At the ML-r²SCAN level, Mg16ZrTi7O32 in C2 shows a mdh* of 9 m_e.
According to ML-r²SCAN, rhombohedral Ti2Ru3As2 in R3m, rhombohedral has a mdh* of 0.9 m_e.
According to ML-r2SCAN+U, monoclinic NiWSiO6 in P2, monoclinic has a mdh* of 6 m_e.
According to ML-r2SCAN+rVV10, triclinic Te10H17N7O2 in P-1, triclinic has a mdh* of 2.5 m_e.
At the ML-r²SCAN level, rhombohedral Na8SnHf6O18 in R-3m, rhombohedral shows a mdh* of 6 m_e.
According to ML-r2SCAN+rVV10, monoclinic CaCd2SnBr8 in P2/m, monoclinic has a mdh* of 2.7 m_e.
At the ML-r²SCAN level, rhombohedral NaZnF3 in R3c, rhombohedral shows a mdh* of 7 m_e.
At the ML-r²SCAN level, BaFePb3O4F8 in Pca21 shows a mdh* of 11 m_e.